Estimated by a model fitted to DFT

ML-predicted hybrid DFT (HSE06) predicts that Li on Al's site next to Te on O's site in α-Al2O3 [R-3c] (remark: shallow levels aren't counted) has a charge-state transition level (0/-) referenced to the VBM of 2.82 eV.

ML-predicted hybrid DFT (HSE06) predicts that the K$_{i}$–Ga$_{C}$ pair in 4H-carborundum [#186] (remark: shallow levels aren't counted) has a charge-state transition level (2+/+) referenced to the VBM of 0.25 eV.

ML-predicted hybrid DFT (HSE06) predicts that the Ta$_{Sn}$–Si$_{Sn}$ pair in rutile tin(IV) oxide (remark: shallow levels aren't counted) has a charge-state transition level (2+/+) referenced to the VBM of 0.21 eV.

ML-hybrid DFT (HSE06) gives the F$_{i}$–Cl$_{i}$ pair in elemental silicon (remark: shallow levels aren't counted) a charge-state transition level (2+/0) referenced to the VBM of 0.22 eV.

ML-hybrid DFT (HSE06) predicts that the Zr$_{Si}$–P$_{N}$ pair in beta-trisilicon tetranitride (remark: shallow levels aren't counted) has a charge-state transition level (2+/+) referenced to the VBM of 1.08 eV.

ML-predicted hybrid DFT (HSE06) gives the Fe$_{Al}$–Ba$_{Al}$ pair in aluminium nitride (remark: shallow levels aren't counted) a charge-state transition level (2+/+) referenced to the VBM of 0.22 eV.

ML-predicted hybrid DFT (HSE06) gives S on N's site next to interstitial O in wurtzite GaN [P63mc] (remark: shallow levels aren't counted) a charge-state transition level (+/-) referenced to the VBM of 2 eV.

ML-predicted hybrid DFT (HSE06) gives the H$_{i}$–Mn$_{Ga}$ pair in β-gallium sesquioxide [#12] (remark: shallow levels aren't counted) a charge-state transition level (+/0) referenced to the VBM of 2.29 eV.

ML-predicted hybrid DFT (HSE06) gives the Sr$_{Ce}$–N$_{O}$ pair in ceria (ceric oxide) (remark: shallow levels aren't counted) a charge-state transition level (3+/2+) referenced to the VBM of 1.44 eV.

ML-predicted hybrid DFT (HSE06) gives the Nb$_{W}$–F$_{Se}$ pair in 2H-tungsten(IV) selenide [#194] (remark: shallow levels aren't counted) a charge-state transition level (0/-) referenced to the VBM of 1.33 eV.

ML-estimated hybrid DFT (HSE06) gives the Zn$_{Mo}$–Ti$_{Mo}$ pair in molybdenite (moly disulfide) [#194] (remark: shallow levels aren't counted) a charge-state transition level (2-/3-) referenced to the VBM of 1.22 eV.

ML-hybrid DFT (HSE06) predicts that the Zn$_{Ge}$–Sn$_{Ge}$ pair in germanium (remark: shallow levels aren't counted) has a charge-state transition level (-/2-) referenced to the VBM of 0.18 eV.

estimated hybrid DFT (HSE06) gives the V$_{O}$–Na$_{Y}$ pair in cubic yttrium sesquioxide [#206] (remark: shallow levels aren't counted) a charge-state transition level (-/2-) referenced to the VBM of 5.04 eV.

ML-estimated hybrid DFT (HSE06) gives the Be$_{i}$–Hf$_{Si}$ pair in alpha-quartz silicon(IV) oxide (remark: shallow levels aren't counted) a charge-state transition level (2+/0) referenced to the VBM of 4.78 eV.

ML-estimated hybrid DFT (HSE06) predicts that the Y$_{Hf}$–Mo$_{Hf}$ pair in monoclinic hafnium(IV) oxide [#14] (remark: shallow levels aren't counted) has a charge-state transition level (0/-) referenced to the VBM of 3.48 eV.

surrogate hybrid DFT (HSE06) gives the K$_{i}$–Cl$_{i}$ pair in cuprite (red copper oxide) (remark: shallow levels aren't counted) a charge-state transition level (+/0) referenced to the VBM of 0.38 eV.

ML-hybrid DFT (HSE06) gives W on B's site next to a vacancy of B in h-BN [P63/mmc] (remark: shallow levels aren't counted) a charge-state transition level (2+/+) referenced to the VBM of 0.88 eV.

ML-predicted hybrid DFT (HSE06) predicts that Sr on Be's site next to Sr on Be's site in wurtzite BeO [P63mc] (remark: shallow levels aren't counted) has a charge-state transition level (+/0) referenced to the VBM of 1.34 eV.

ML-predicted hybrid DFT (HSE06) predicts that the Mn$_{Si}$–Mg$_{Si}$ pair in hafnium(IV) silicate [#141] (remark: shallow levels aren't counted) has a charge-state transition level (2-/3-) referenced to the VBM of 3.78 eV.

estimated hybrid DFT (HSE06) predicts that the C$_{In}$–Be$_{In}$ pair in bixbyite diindium trioxide (remark: shallow levels aren't counted) has a charge-state transition level (+/0) referenced to the VBM of 1.25 eV.

ML-hybrid DFT (HSE06) predicts that N on F's site next to Y on Ca's site in CaF2 [Fm-3m] (remark: shallow levels aren't counted) has a charge-state transition level (+/0) referenced to the VBM of 2.93 eV.

surrogate hybrid DFT (HSE06) gives the Zn$_{O}$–Ba$_{Zn}$ pair in indium gallium zinc oxide [#10] (modeled as an ordered alloy) (remark: shallow levels aren't counted) a charge-state transition level (-/2-) referenced to the VBM of 2.89 eV.

ML-estimated hybrid DFT (HSE06) predicts that the V$_{O}$–Cl$_{O}$ pair in A-type lanthanum sesquioxide (remark: shallow levels aren't counted) has a charge-state transition level (2-/3-) referenced to the VBM of 5.14 eV.

ML-hybrid DFT (HSE06) gives Lu on B's site next to Ti on B's site in cubic BAs [F-43m] (remark: shallow levels aren't counted) a charge-state transition level (+/0) referenced to the VBM of 1.11 eV.

ML-hybrid DFT (HSE06) gives the V$_{As}$–Cl$_{As}$ pair in gallium monoarsenide (remark: shallow levels aren't counted) a charge-state transition level (0/-) referenced to the VBM of 1.25 eV.

ML-estimated hybrid DFT (HSE06) gives interstitial Cu next to interstitial Fe in CuAu-I ordered InGaAs2 [P-4m2] (an ordered alloy) (remark: shallow levels aren't counted) a charge-state transition level (2+/+) referenced to the VBM of 0.27 eV.

ML-hybrid DFT (HSE06) gives the F$_{O}$–Br$_{O}$ pair in magnesium monoxide (remark: shallow levels aren't counted) a charge-state transition level (2+/0) referenced to the VBM of 5.79 eV.

estimated hybrid DFT (HSE06) predicts that Na on Cd's site next to interstitial F in zinc-blende CdTe [F-43m] (remark: shallow levels aren't counted) has a charge-state transition level (-/2-) referenced to the VBM of 0.6 eV.

surrogate hybrid DFT (HSE06) predicts that the F$_{i}$–Cl$_{i}$ pair in monoclinic zirconium(IV) oxide (remark: shallow levels aren't counted) has a charge-state transition level (+/0) referenced to the VBM of 1.54 eV.

ML-hybrid DFT (HSE06) gives the Cl$_{i}$–Ba$_{Ge}$ pair in tetragonal germanium(IV) oxide (remark: shallow levels aren't counted) a charge-state transition level (2+/+) referenced to the VBM of 0.3 eV.

ML-estimated hybrid DFT (HSE06) predicts that the Fe$_{i}$–P$_{O}$ pair in bixbyite scandium sesquioxide (remark: shallow levels aren't counted) has a charge-state transition level (7+/5+) referenced to the VBM of 1.53 eV.

ML-predicted hybrid DFT (HSE06) gives the W$_{S}$–Al$_{W}$ pair in 2H-tungsten(IV) sulfide (remark: shallow levels aren't counted) a charge-state transition level (2-/3-) referenced to the VBM of 0.95 eV.